Approximate values from a learned model.

Compound & Symmetry & System & Method & Remark & Result \\
\hline
Ca$_{2}$PO$_{4}$ & I4$_{1}$/amd & (100)-oriented surface, from the bulk band edges & ML-HSE06 & - & ionization energy 4.20 eV \\
monoclinic HfO$_{2}$(10-1) on CsHgF$_{3}$(100) & - & - & ML-r2SCAN+rVV10 with HSE06 band edges & - & valence offset (film less substrate) 0.49 eV \\
LiAcOI$_{2}$ & P4/nmm & oxygen vacancy diffusion, ion charge: -2, path: the easiest & ML-HSE06 on a learned potential's paths & - & migration barrier 0.98 eV \\
NbCr$_{2}$/ZnO(000-1) interface & - & - & ML-r2SCAN with HSE06 band edges & this method failed a lab check & electron barrier 0.25 eV \\
CaLa$_{4}$Te$_{5}$ & I4/m & - & ML-HSE06 & - & predicted band gap 0.00 eV \\
In10SnS14 & Pm & - & ML-r2SCAN+rVV10 & - & hole mass 1.72 m_e \\
interface between a-BLuO$_{3}$ and GaN & - & - & ML-r2SCAN with hybrid band edges & a learned potential made the glass; this method failed a lab check & electron barrier 2.80 eV \\
P63/mcm Zr5Si3(10-10) on P63mc AlN(11-20) & - & - & ML-r2SCAN+rVV10 & this method failed a lab check & work of separation 2.61 J/m² \\